Output of a DFT surrogate

trigonal Ba2CuTaS6 (P-3m1, trigonal) by ML-r2SCAN meta-GGA -> modulus of elasticity in shear 18.0 GPa
Y4GeSe2S (Pnna) by ML-DFT (PBEsol) -> modulus of elasticity in shear 50 GPa
orthorhombic PtFeC2 (Amm2, orthorhombic) by ML-r2SCAN meta-GGA -> modulus of elasticity in shear 95 GPa
monoclinic Ag2Cu2Bi (C2/c, monoclinic) by ML-r2SCAN meta-GGA -> modulus of elasticity in shear 20.3 GPa
CsDyScBeAlO6 (Pnma) by ML-r2SCAN meta-GGA -> modulus of elasticity in shear 66 GPa
triclinic Na3Sr3ScInSb4P (P-1, triclinic) by ML-r2SCAN meta-GGA -> modulus of elasticity in shear 19.5 GPa
orthorhombic ThPBr (Cmc21, orthorhombic) by ML-r2SCAN meta-GGA -> modulus of elasticity in shear 20.8 GPa
triclinic Ge12H18MnO14S2 (P-1, triclinic) by ML-r2SCAN+U+rVV10 -> modulus of elasticity in shear 8.7 GPa
monoclinic C8H14N12Sr2 (P21/c, monoclinic) by ML-r2SCAN+rVV10 -> modulus of elasticity in shear 12.4 GPa
monoclinic CrSb6Te2O24 (P21, monoclinic) by ML-r2SCAN+rVV10 -> modulus of elasticity in shear 78 GPa
MnFeIn2O6 (P21/c) by ML-r2SCAN meta-GGA -> modulus of elasticity in shear 75 GPa
cubic Ra8Mg4Sn3Bi (Pm-3m, cubic) by ML-DFT (PBEsol) -> modulus of elasticity in shear 13.9 GPa